Estimated by a model fitted to DFT

Calculations on Se on O's site next to interstitial O in α-quartz SiO2 (P3221) with estimated HSE06 hybrid DFT (remark: shallow levels aren't counted) yield a transition level ε(-2/0) measured from the VBM of 5.15 eV. With estimated HSE06 hybrid DFT, we obtain for a Ru(Si)-Te(Si) pair in 4H-SiC (P6_3mc) an association energy for neutral defects (positive if bound) of 1.21 eV. With ML-estimated r2SCAN meta-GGA, we obtain for migration of the Mn interstitial in GaN (singly positive) a migration barrier of 1.13 eV. Calculations on a La(Zr)-Va(Zr) pair in monoclinic ZrO2 (P2_1/c) with estimated HSE06 hybrid DFT yield an association energy for (La(Zr)-Va(Zr))^{-3} formed from La(Zr)^{-1} + Va(Zr)^{-2} (positive if bound) of 0.65 eV. Calculations on migration of the C interstitial in monoclinic HfO2 (doubly positive) with ML-r2SCAN meta-GGA yield a migration barrier of 1.7 eV. With estimated HSE06 hybrid DFT, we obtain for Sc on Mo's site next to Se on S's site in 2H-MoS2 (P63/mmc) an association energy for Fermi energy at the valence band edge (positive if bound) of 0.02 eV. With surrogate HSE06 hybrid DFT, we obtain for a N(C)-Li(i) pair in cubic diamond (C) (remark: shallow levels aren't counted) a transition level ε(+1/+2) measured from the VBM of 1.07 eV. With ML-HSE06 hybrid DFT, we obtain for Pd on Si's site next to Sn on Si's site in diamond cubic Si (Fd-3m) (remark: shallow levels aren't counted) a transition level ε(-1/0) measured from the VBM of 0.97 eV. With ML-predicted HSE06 hybrid DFT, we obtain for migration of the Cl(P)–Va(P) pair in InP (triply positive) a migration barrier of 2.3 eV. With ML-estimated HSE06 hybrid DFT, we obtain for an Al(Ga)-P(O) pair in beta-Ga2O3 an association energy for neutral defects (positive if bound) of -0.23 eV. With estimated HSE06 hybrid DFT, we obtain for an I(O)-In(La) pair in hexagonal La2O3 (P-3m1) (remark: shallow levels aren't counted) a transition level ε(-1/+1) measured from the VBM of 4.56 eV. Calculations on C on Cd's site next to Ga on Cd's site in zinc-blende CdTe (F-43m) with estimated HSE06 hybrid DFT yield an association energy for (C(Cd)-Ga(Cd))^{+1} formed from C(Cd)^{0} + Ga(Cd)^{+1} (positive if bound) of 0.25 eV. Calculations on a Sn(Mg)-Cu(i) pair in MgO with ML-HSE06 hybrid DFT yield an association energy for (Sn(Mg)-Cu(i))^{+1} formed from Sn(Mg)^{0} + Cu(i)^{+1} (positive if bound) of 0.52 eV. Calculations on a Na(Y)-S(O) pair in cubic Y2O3 with ML-predicted HSE06 hybrid DFT yield an association energy for (Na(Y)-S(O))^{-2} formed from Na(Y)^{-2} + S(O)^{0} (positive if bound) of 0.53 eV. With ML-predicted HSE06 hybrid DFT, we obtain for a N(O)-Sn(Zr) pair in zircon-type ZrSiO4 (remark: shallow levels aren't counted) a transition level ε(+1/+2) measured down from the CBM of 5.2 eV. With ML-estimated HSE06 hybrid DFT, we obtain for an I(Ge)-N(Ge) pair in Ge an association energy for (I(Ge)-N(Ge))^{+2} formed from I(Ge)^{+2} + N(Ge)^{0} (positive if bound) of 2.35 eV. With ML-r2SCAN meta-GGA, we obtain for Ti migration by the vacancy mechanism in ZnSe (F-43m) (zinc-blende, on Zn's site, paired with a vacancy of Zn, charge -1) a migration barrier of 1.57 eV. With ML-predicted HSE06 hybrid DFT, we obtain for a Fe(Al)-La(Al) pair in α-Al2O3 (R-3c) an association energy for (Fe(Al)-La(Al))^{+1} formed from Fe(Al)^{+1} + La(Al)^{0} (positive if bound) of 0.58 eV. With surrogate HSE06 hybrid DFT, we obtain for a Mn(Si)-Va(Si) pair in zinc-blende SiGe (F-43m) (long-range-ordered alloy) an association energy for (Mn(Si)-Va(Si))^{0} formed from Mn(Si)^{0} + Va(Si)^{0} (positive if bound) of 0.57 eV. Calculations on a Nb(Zn)-Si(Zn) pair in ZnTe with ML-predicted HSE06 hybrid DFT yield an association energy for neutral defects (positive if bound) of 0.32 eV. With surrogate HSE06 hybrid DFT, we obtain for a P(Ga)-O(i) pair in GaAs an association energy for Fermi energy at mid-gap (positive if bound) of 0.28 eV. With ML-predicted r2SCAN meta-GGA, we obtain for C migration by the vacancy mechanism in Si2N2O (Cmc21) (orthorhombic, on N's site, paired with a vacancy of N, charge +2) a migration barrier of 3.88 eV. With ML-predicted HSE06 hybrid DFT, we obtain for a Zn(i)-Zn(i) pair in ZnO an association energy for neutral defects (positive if bound) of -0.53 eV. Calculations on a La(Ge)-Ge(i) pair in α-quartz GeO2 (P3_121) with estimated HSE06 hybrid DFT yield an association energy for neutral defects (positive if bound) of 3.4 eV. Calculations on an As(O)-Va(O) pair in HfSiO4 (I4_1/amd) with ML-predicted HSE06 hybrid DFT (remark: shallow levels aren't counted) yield a transition level ε(+2/+3) measured from the VBM of 1.97 eV. With ML-HSE06 hybrid DFT, we obtain for an As(In)-Si(O) pair in c-In2O3 (remark: shallow levels aren't counted) a transition level ε(0/+1) measured from the VBM of 2.25 eV. Calculations on a Ca(Zn)-Zn(i) pair in InGaZnO4 (P2/m) (long-range-ordered alloy) with estimated HSE06 hybrid DFT (remark: shallow levels aren't counted) yield a transition level ε(0/+2) measured from the VBM of 2.96 eV. With ML-predicted HSE06 hybrid DFT, we obtain for Sc on Al's site next to interstitial Mn in wurtzite AlN (P63mc) an association energy for (Sc(Al)-Mn(i))^{+1} formed from Sc(Al)^{0} + Mn(i)^{+1} (positive if bound) of 0.35 eV. With ML-HSE06 hybrid DFT, we obtain for an Ag(Ti)-C(O) pair in anatase TiO2 (remark: shallow levels aren't counted) a transition level ε(+3/+5) measured from the VBM of 1.13 eV. Calculations on C on Si's site next to Nb on Si's site in beta-Si3N4 (P63/m) with estimated HSE06 hybrid DFT (remark: shallow levels aren't counted) yield a transition level ε(-4/-3) measured from the VBM of 5.69 eV. Calculations on B on Be's site next to Sr on Be's site in wurtzite BeO (P63mc) with ML-predicted HSE06 hybrid DFT yield an association energy for (B(Be)-Sr(Be))^{-3} formed from B(Be)^{-3} + Sr(Be)^{0} (positive if bound) of 1.48 eV. With ML-estimated HSE06 hybrid DFT, we obtain for a Ge(Zr)-Y(Zr) pair in HfZrO4 (Pc) (long-range-ordered alloy) (remark: shallow levels aren't counted) a transition level ε(0/+1) measured from the VBM of 0.58 eV.